Approximate values from a learned model for materials that may not exist (not first-principles results)

With ML-r2SCAN shifted to the HSE06 gap, we obtain for Ba5Na2F12 (C2, No. 5) a Abbe number of 89.
With ML-r2SCAN+rVV10 shifted to the HSE06 gap, we obtain for Ca3SnCl8 (R-3m, No. 166) a Abbe number of 26.3.
Calculations on Fr2TlIn3F12 (R-3m, No. 166) with ML-r2SCAN shifted to the HSE06 gap yield a Abbe number of 45.1.
With ML-r2SCAN+rVV10 shifted to the HSE06 gap, we obtain for Rb2LiBr3 (P-1, No. 2) a Abbe number of 39.5.
Calculations on AgReS4 (I41/a, No. 88) with ML-r2SCAN shifted to the HSE06 gap yield a Abbe number of 4.64.
Calculations on Nb2Sb24O41 (P222, No. 16) with ML-r2SCAN shifted to the HSE06 gap yield a Abbe number of 15.3.
Calculations on C3H7RbN8O4 (P-1, No. 2) with ML-r2SCAN+rVV10 shifted to the HSE06 gap yield a Abbe number of 25.2.
With ML-r2SCAN+rVV10 shifted to the HSE06 gap, we obtain for K3Al2YS6 (C2/m, No. 12) a Abbe number of 20.2.
Calculations on Ga3BO6 (Cmc21, No. 36) with ML-r2SCAN shifted to the HSE06 gap yield a Abbe number of 52.5.
Calculations on C16H12FTcO2S (P-1, No. 2) with ML-r2SCAN+rVV10 shifted to the HSE06 gap yield a Abbe number of 14.4.
Calculations on KDyMo2O8 (Pbcn, No. 60) with ML-r2SCAN shifted to the HSE06 gap yield a Abbe number of 30.4.
Calculations on K3La2YO6 (C2/m, No. 12) with ML-r2SCAN shifted to the HSE06 gap yield a Abbe number of 37.6.
Calculations on Na4ErNpFeO8 (P-1, No. 2) with ML-r2SCAN shifted to the HSE06 gap yield a Abbe number of 22.5.
With ML-r2SCAN shifted to the HSE06 gap, we obtain for RbNp(PO4)2 (P-3, No. 147) a Abbe number of 17.9.
Calculations on K6HCl5 (C2/m, No. 12) with ML-r2SCAN shifted to the HSE06 gap yield a Abbe number of 39.2.
With ML-r2SCAN+U shifted to the HSE06 gap, we obtain for Na2FePb2IO9 (Cm, No. 8) a Abbe number of 11.9.